A fitted model's guesses

Calculations on K0.5Na0.5TaO3/K0.5Na0.5Nb0.5Sb0.5O3 on BaTiO3(001) with an ML model of a dielectric-dependent hybrid + spin-orbit coupling (remark: this method failed a lab check) yield a ΔE<sub>v</sub> (K<sub>0.5</sub>Na<sub>0.5</sub>TaO<sub>3</sub> relative to K<sub>0.5</sub>Na<sub>0.5</sub>Nb<sub>0.5</sub>Sb<sub>0.5</sub>O<sub>3</sub>) of 0.21 eV. With an ML model of a dielectric-dependent hybrid + spin-orbit coupling, we obtain for potassium niobate/LaIn<sub>0.25</sub>Sc<sub>0.75</sub>O<sub>3</sub> on a (001) KTa<sub>0.5</sub>Nb<sub>0.5</sub>O<sub>3</sub> substrate (remark: this method failed a lab check) a ΔE<sub>v</sub> (KNbO<sub>3</sub> relative to LaSc<sub>0.75</sub>In<sub>0.25</sub>O<sub>3</sub>) of 0.07 eV. With an ML model of a dielectric-dependent hybrid + spin-orbit coupling, we obtain for lanthanum indate/lead zirconate on a (001) Sr<sub>0.5</sub>Pb<sub>0.5</sub>SnO<sub>3</sub> substrate (remark: this method failed a lab check) a ΔE<sub>v</sub> (LaInO<sub>3</sub> relative to PbZrO<sub>3</sub>) of -0.66 eV. With an ML model of a dielectric-dependent hybrid + spin-orbit coupling, we obtain for Sr<sub>0.5</sub>Ba<sub>0.5</sub>ZrO<sub>3</sub>/BaGe<sub>0.75</sub>Ti<sub>0.25</sub>O<sub>3</sub> on a (001) Ba<sub>0.5</sub>Sr<sub>0.5</sub>HfO<sub>3</sub> substrate (remark: this method failed a lab check) a ΔE<sub>v</sub> (Ba<sub>0.5</sub>Sr<sub>0.5</sub>ZrO<sub>3</sub> relative to BaTi<sub>0.25</sub>Ge<sub>0.75</sub>O<sub>3</sub>) of -0.74 eV. With an ML model of a dielectric-dependent hybrid + spin-orbit coupling, we obtain for CaSnO3/SrHfO3 on BaTiO3(001) (remark: this method failed a lab check) a ΔE<sub>v</sub> (CaSnO<sub>3</sub> relative to SrHfO<sub>3</sub>) of -0.28 eV. With an ML model of a dielectric-dependent hybrid + spin-orbit coupling, we obtain for β-Ga<sub>1.25</sub>Al<sub>0.75</sub>O<sub>3</sub>/β-Al<sub>1.5</sub>In<sub>0.25</sub>Ga<sub>0.25</sub>O<sub>3</sub> on a (−201) β-AlGaO<sub>3</sub> substrate (remark: this method failed a lab check) a ΔE<sub>v</sub> (β-Al<sub>0.75</sub>Ga<sub>1.25</sub>O<sub>3</sub> relative to β-Al<sub>1.5</sub>In<sub>0.25</sub>Ga<sub>0.25</sub>O<sub>3</sub>) of -0.01 eV. With an ML model of a dielectric-dependent hybrid + spin-orbit coupling, we obtain for β-Al0.5In0.25Ga1.25O3/β-Al1.25In0.5Ga0.25O3 on β-Al0.75Ga1.25O3(001) (remark: this method failed a lab check) a ΔE<sub>v</sub> (β-Al<sub>0.5</sub>In<sub>0.25</sub>Ga<sub>1.25</sub>O<sub>3</sub> relative to β-Al<sub>1.25</sub>In<sub>0.5</sub>Ga<sub>0.25</sub>O<sub>3</sub>) of 0.14 eV. With an ML model of a dielectric-dependent hybrid + spin-orbit coupling, we obtain for Pb<sub>0.5</sub>Ba<sub>0.5</sub>TiO<sub>3</sub>/Sr<sub>0.5</sub>Ba<sub>0.5</sub>TiO<sub>3</sub> on a (001) GdScO<sub>3</sub> substrate (remark: this method failed a lab check) a ΔE<sub>v</sub> (Ba<sub>0.5</sub>Pb<sub>0.5</sub>TiO<sub>3</sub> relative to Ba<sub>0.5</sub>Sr<sub>0.5</sub>TiO<sub>3</sub>) of 0.60 eV. Calculations on lanthanum scandate/barium stannate on a (001) K<sub>0.5</sub>Ag<sub>0.5</sub>Ta<sub>0.25</sub>Nb<sub>0.75</sub>O<sub>3</sub> substrate with an ML model of a dielectric-dependent hybrid + spin-orbit coupling (remark: this method failed a lab check) yield a ΔE<sub>v</sub> (LaScO<sub>3</sub> relative to BaSnO<sub>3</sub>) of 0.70 eV. With an ML model of a dielectric-dependent hybrid + spin-orbit coupling, we obtain for lead metastannate/BiIn<sub>0.5</sub>Ga<sub>0.5</sub>O<sub>3</sub> on a (001) ErAlO<sub>3</sub> substrate (remark: this method failed a lab check) a ΔE<sub>v</sub> (PbSnO<sub>3</sub> relative to BiGa<sub>0.5</sub>In<sub>0.5</sub>O<sub>3</sub>) of -0.31 eV. Calculations on β-Al<sub>0.25</sub>In<sub>0.25</sub>Ga<sub>1.5</sub>O<sub>3</sub>/β-Ga<sub>1.5</sub>In<sub>0.5</sub>O<sub>3</sub> on a (010) β-In<sub>0.25</sub>Ga<sub>1.75</sub>O<sub>3</sub> substrate with an ML model of a dielectric-dependent hybrid + spin-orbit coupling (remark: this method failed a lab check) yield a ΔE<sub>v</sub> (β-Al<sub>0.25</sub>In<sub>0.25</sub>Ga<sub>1.5</sub>O<sub>3</sub> relative to β-In<sub>0.5</sub>Ga<sub>1.5</sub>O<sub>3</sub>) of -0.01 eV. With an ML model of a dielectric-dependent hybrid + spin-orbit coupling, we obtain for K<sub>0.5</sub>Ag<sub>0.5</sub>Ta<sub>0.75</sub>Nb<sub>0.25</sub>O<sub>3</sub>/BaSn<sub>0.25</sub>Hf<sub>0.75</sub>O<sub>3</sub> on a (001) La<sub>0.5</sub>Bi<sub>0.5</sub>GaO<sub>3</sub> substrate (remark: this method failed a lab check) a ΔE<sub>v</sub> (K<sub>0.5</sub>Ag<sub>0.5</sub>Ta<sub>0.75</sub>Nb<sub>0.25</sub>O<sub>3</sub> relative to BaHf<sub>0.75</sub>Sn<sub>0.25</sub>O<sub>3</sub>) of 0.66 eV.